Surrogate-model predictions for possibly hypothetical materials (not first-principles results):

| Crystal | Symmetry | Method | Effective mass of holes [m₀] |
|---|---|---|---|
| tetragonal magnesium zinc oxide Mg₁₅ZnO₁₆ | P4/mmm, #123 | ML-r2SCAN | 2.0 |
| monoclinic Ba₂Co(OH)₆ | P2₁/c, #14 | ML-r2SCAN+U | 17 |
| Cu2MnHfS4 | C2/m | ML-r2SCAN+rVV10 | 1.2 |
| monoclinic Tb₂CI₂ | P2/c, #13 | ML-r2SCAN | 1.0 |
| monoclinic BaAg₂SnSeS₃ | Cm, #8 | ML-r2SCAN+rVV10 | 0.5 |
| monoclinic sodium cesium titanium oxide NaCsTiO₃ | C2/c, #15 | ML-r2SCAN | 3 |
| Ba5N2S2 | C2/m | ML-r2SCAN+rVV10 | 1.6 |
| orthorhombic AgAlSeS | I2₁2₁2₁, #24 | ML-r2SCAN | 1.5 |
| monoclinic Hg₃NbS₂F₆ | C2/m, #12 | ML-r2SCAN+U+rVV10 | 4 |
| monoclinic rubidium silver copper telluride RbAg₂CuTe₂ | C2/m, #12 | ML-r2SCAN+rVV10 | 0.4 |
| trigonal calcium thorium vanadium oxide CaThV₂O₈ | P3̄m1, #164 | ML-r2SCAN | 2.6 |
| tetragonal SrZn₂(BO₃)₂ | I4̄2m, #121 | ML-r2SCAN | 2.8 |